Machine-learning estimates, not calculations

Compound, Theory, Remark, Result
Nb3B2(100) on a CuS(0001) substrate, ML-predicted r2SCAN+rVV10, -, work of separation per unit area 4 J/m^2
Ho(10-10) on a Fe2B(001) substrate, ML-predicted r2SCAN+rVV10, -, work of separation per unit area 4.1 J/m^2
PdAs2(100) on a CuCrO2(01-12) substrate, ML-predicted r2SCAN+rVV10, this method failed a lab check: work of separation, work of separation per unit area 1.03 J/m^2
VB(101)–Pt(001) interface, ML-predicted r2SCAN+rVV10, "this method has passed no lab check, and failed one on pairs that react", interface separation energy 4.87 J/m^2
KMgH3(100) on an AgLaOS(001) substrate, ML-predicted r2SCAN+rVV10, -, work of separation per unit area 1.03 J/m^2
SrZrN2(10-14) on a NaRhO2(10-14) substrate, ML-predicted r2SCAN+rVV10, -, work of separation per unit area 1.14 J/m^2
CrSb(10-10) on a HfGeTe4(010) substrate, ML-predicted r2SCAN+rVV10, this method failed a lab check: work of separation, work of separation per unit area 0.7 J/m^2
Zr3Te(110) on a Nb3Au(100) substrate, ML-predicted r2SCAN+rVV10, -, work of separation per unit area 4.09 J/m^2
CaZn2P2(0001) on a MgCl2(0001) substrate, ML-predicted r2SCAN+rVV10, -, work of separation per unit area 0.19 J/m^2
I4/mmm In(101) on I4/m Nb21S8(100), ML-predicted r2SCAN+rVV10, -, work of separation per unit area 2.16 J/m^2
Ti2GaN(0001) on a NiSi2(110) substrate, ML-predicted r2SCAN+rVV10, -, work of separation per unit area 4.28 J/m^2
AgScSe2(10-10) on a GeSe(100) substrate, ML-predicted r2SCAN+rVV10, -, work of separation per unit area 0.33 J/m^2